# Approximate values from a learned model for possibly hypothetical materials

Formula, Symmetry, Case, Functional, Remark, Result
Ta2Rh5Si, Pbam, -, ML-r2SCAN meta-GGA, -, plasma frequency 2.4 eV
glassy B₂O₃-Sc₂O₃ (molar ratio 85:15), -, -, ML-r²SCAN+rVV10, a learned potential made the glass, formation energy -2.8 eV/atom
neodymium oxide Nd₄O₅, C2, -, ML-r2SCAN meta-GGA, 4f levels left out, estimated band gap 0.2 eV
NaNdS2, R-3m, "Na on Nd's site, in the growth that favours it most", ML-r²SCAN+rVV10 with HSE06 band edges, further charges may be stable, formation energy with Fermi level in mid gap 0.4 eV
glassy Zr₀.₈₇Ca₀.₁₃O₀.₄₉N₀.₉₂, -, -, ML-r²SCAN+rVV10, a learned potential made the glass, formation energy -2.3 eV/atom
Ca6RhGa2, P-62m, "neutral Ga vacancy, Ga-rich", ML-r2SCAN meta-GGA, -, formation energy 1.3 eV
GdRu2Si2, I4/mmm, -, ML-r2SCAN meta-GGA, -, plasma frequency 4.5 eV
film of Ni₂In on Ge(110), -, -, ML-r²SCAN with HSE06 band edges, this method failed a lab check, electron barrier 0.6 eV
Ba2LaSbO6, R-3, N on O's site, ML-DD-RSH-CAM, further charges may be stable, transition level above valence band (0/-1) 3.4 eV
glassy Si₆₇Sb₃₃ (at.%), -, -, ML-r²SCAN+D3, a learned potential made the glass, formation energy -0.1 eV/atom
Zn(0001)/1L InSe, -, -, ML-r²SCAN+rVV10, -, unrelaxed work of separation 0.3 J/m²
Sr4GaNbO8, P21/c, -, ML-r2SCAN meta-GGA, -, static dielectric constant 24